These calculated values have been blurred a little, so none is exact.

The approximate hybrid DFT (HSE06) functional places the barrier to long-range migration in three dimensions for N migration by the interstitial mechanism in GaAs (F-43m, zinc-blende, charge -1) at about 1.79 eV.
As for Pd interstitial migration in bulk 2H-MoS2 (q=0), the migration energy barrier E_m parallel to the (0 0 1) plane with approximate DFT (r2SCAN) comes out at 0.08 eV.
Approximate r2SCAN+rVV10 with HSE06 band edges VBO (TeO2 relative to LaOCl) for the LaOCl/TeO2 vdW heterojunction (remark: this method failed a lab check: barrier for holes): 1.69 eV.
Here the barrier to long-range migration in three dimensions for Ca interstitial migration in bixbyite Sc2O3 (q=+2) is given by approximate DFT (r2SCAN) as 2.9 eV.
If approximate r2SCAN+rVV10 with HSE06 band edges is used for a film of bcc Cr(100) on orthorhombic KO(010) (remark: this method failed a lab check: a barrier's change between two metals on one substrate), the resulting n-type barrier height is about 1.22 eV.
Approximate r2SCAN+rVV10 with HSE06 band edges puts the VBO (TmOI relative to YCuS2) for tetragonal TmOI(001)/orthorhombic YCuS2(101) (remark: 4f levels left out) at about -0.84 eV.
As for Sc in place of Al or In at the interface of In0.5Al0.5As on InP(001) (0.72×10¹⁴ per cm²), the ΔE_seg (InP bulk → interface) with approximate DFT (r2SCAN) comes out at -0.09 eV.
The value we adopt for the approximate DFT (r2SCAN) lowest total energy found for defects 3.43 Å apart minus that of the nearest pair in the -2 charge state of a nearest-neighbor Mg(Al)–N(O) pair in α-Al2O3 (R-3c) (remark: Mg_Al–N_O(-2) is lower with its parts further apart) is -0.56 eV.
The entry for the crystalline Mo3Ta/a-Al2O3 interface (remark: a learned potential made the glass) records the approximate DFT (r2SCAN) W_sep (unrelaxed) as about 2.7 J m⁻².
Next is a film of cubic Sr3SnO(110) on cubic LaAlO3(110) (remark: this method failed a lab check: a barrier's change between two metals on one substrate), where approximate r2SCAN+rVV10 with HSE06 band edges puts the n-type barrier height at about 0.52 eV.
For a nearest-neighbor N(O)–Sn(Hf) pair in monoclinic HfO2 (P2_1/c), the approximate hybrid DFT (HSE06) metastable (−/2−) defect level below the bottom of the conduction band is about 0.12 eV.
Estimated grain boundary segregation free energy for lithium in ruthenium at 700 K (approximate DFT (r2SCAN)): about -0.84 eV.
The approximate r2SCAN+rVV10 with HSE06 band edges number for the CBO (AlOCl relative to TeO2) of the AlOCl/TeO2 vdW heterojunction is about 1.26 eV.
The W_sep (unrelaxed) that approximate DFT (r2SCAN) assigns to the largely disordered AuZr/a-Al2O3 interface, interfacial oxygen 7 nm⁻² (remark: a learned potential made the glass) is 4.3 J m⁻².
Evaluating the change in electron Schottky barrier height for As_Si at the a-Ti0.50(Si,Ge)0.50/Si0.5Ge0.5 interface (sample 23, plane 3, site 1, coordinated by 4 Si) with approximate HSE06+SOC gives about -0.61 eV.
